In<sub>0.0625</sub>Ga<sub>0.9375</sub>As–In<sub>0.75</sub>Al<sub>0.25</sub>P heterointerface, strained to InP (001)
functional: ML-HSE06 + SOC
remark: this method failed a lab check
conduction-band edge of In<sub>0.75</sub>Al<sub>0.25</sub>P above that of In<sub>0.0625</sub>Ga<sub>0.9375</sub>As: 0.5 eV